Surrogate-model predictions

At the ML-predicted r2SCAN+rVV10 level, Os(0001) deposited on CuAl2-structured Mo2B(101) (remark: this method has passed no lab check, and failed one on pairs that react) shows a work of separation of 5.39 J/m².

According to ML-predicted r2SCAN+rVV10, a film of TiGa3(001) on SnO(001) (remark: this method failed a lab check: work of separation) has a work of separation of 1.5 J/m².

According to ML-predicted r2SCAN+rVV10, a film of PtIn2(110) on ZrSiS(001) has a work of separation of 0.71 J/m².

At the ML-predicted r2SCAN+rVV10 level, a film of ThSiO4(110) on SrCaGe(100) shows a work of separation of 0.83 J/m².

According to ML-predicted r2SCAN+rVV10, a film of SiSe2(010) on ZnCr2O4(100) has a work of separation of 0.73 J/m².

At the ML-predicted r2SCAN+rVV10 level, a film of Ru(0001) on Li2PdO2(001) (remark: this method failed a lab check: work of separation) shows a work of separation of 1.27 J/m².

At the ML-predicted r2SCAN+rVV10 level, a film of 1T'-MoTe2(001) on AlGaN2(110) [wurtzite (10-10)] (remark: this method failed a lab check: work of separation) shows a work of separation of 0.46 J/m².

At the ML-predicted r2SCAN+rVV10 level, a film of NaHF2(01-12) on CdP2(110) shows a work of separation of 0.42 J/m².

At the ML-predicted r2SCAN+rVV10 level, a film of BaSiO3(001) on MgCN2(11-20) shows a work of separation of 0.9 J/m².

According to ML-predicted r2SCAN+rVV10, a film of ErNiSb(110) on MgH2(110) has a work of separation of 1.24 J/m².

At the ML-predicted r2SCAN+rVV10 level, a film of SnSe(100) [Pnma] on Cs2HgO2(101) shows a work of separation of 0.23 J/m².

According to ML-predicted r2SCAN+rVV10, a film of MgB2(10-11) on NbO(100) has a work of separation of 3.45 J/m².

According to ML-predicted r2SCAN+rVV10, a film of V(100) on LiRhO2(10-14) (remark: this method failed a lab check: work of separation) has a work of separation of 5.09 J/m².

At the ML-predicted r2SCAN+rVV10 level, a film of Ta4AlC3(0001) on PtF4(010) (remark: this method failed a lab check: work of separation) shows a work of separation of 5.73 J/m².

According to ML-predicted r2SCAN+rVV10, a film of Ag2F(01-11) on Ta2AlC(0001) has a work of separation of 3.19 J/m².

At the ML-predicted r2SCAN+rVV10 level, Pnma IrSi(011) on P63/mmc Ti2AlC(0001) shows a work of separation of 4.6 J/m².

According to ML-predicted r2SCAN+rVV10, a film of Pa(110) on AlN(11-20) (remark: this method failed a lab check: work of separation) has a work of separation of 3.12 J/m².

At the ML-predicted r2SCAN+rVV10 level, P4/mmm Sr2Nb5O9(001) on I4/mcm W2B(211) shows a work of separation of 2.11 J/m².

According to ML-predicted r2SCAN+rVV10, a film of BaMg2Sb2(10-11) on Si2N2O(010) has a work of separation of 1.75 J/m².

At the ML-predicted r2SCAN+rVV10 level, a film of LaGaO3(100) on ZnGeN2(010) shows a work of separation of 1.74 J/m².

According to ML-predicted r2SCAN+rVV10, a film of PdSi(101) on As2Te3(100) (remark: this method failed a lab check: work of separation) has a work of separation of 0.65 J/m².

According to ML-predicted r2SCAN+rVV10, a film of YZn(100) on SrCl2(111) (remark: this method failed a lab check: work of separation) has a work of separation of 0.48 J/m².

According to ML-predicted r2SCAN+rVV10, a film of Y3Ge5(001) on ErMg(110) has a work of separation of 2.26 J/m².

According to ML-predicted r2SCAN+rVV10, a film of Zn(0001) on RbHoSe2(10-11) (remark: this method failed a lab check: work of separation) has a work of separation of 0.45 J/m².

At the ML-predicted r2SCAN+rVV10 level, Fm-3m Cu(111) on Fm-3m HfB12(100) shows a work of separation of 3.32 J/m².

According to ML-predicted r2SCAN+rVV10, Mg(0001) deposited on Ga2O3(010) (β-gallia type) (remark: this method failed a lab check: a work of adhesion's change between two substrates) has a work of separation of 2.5 J/m².

According to ML-predicted r2SCAN+rVV10, a film of AlB2(10-11) on TiSi2(001) [Fddd] has a work of separation of 2.6 J/m².

According to ML-predicted r2SCAN+rVV10, I41/amd YSi2(001) on P213 CoSi(100) has a work of separation of 2.55 J/m².

According to ML-predicted r2SCAN+rVV10, a film of TiRu(100) on Ag2GeS3(010) (remark: this method failed a lab check: work of separation) has a work of separation of 3.43 J/m².

At the ML-predicted r2SCAN+rVV10 level, a film of RhTe(10-10) on RbGeI3(100) (remark: this method failed a lab check: work of separation) shows a work of separation of 0.28 J/m².

According to ML-predicted r2SCAN+rVV10, Fm-3m YP(100) on I-42d ZnSnAs2(110) (remark: this method failed a lab check: work of separation) has a work of separation of 0.89 J/m².

According to ML-predicted r2SCAN+rVV10, Pm-3m ZrIr3(111) on R3m MoS2(0001) (remark: this method failed a lab check: work of separation) has a work of separation of 1.86 J/m².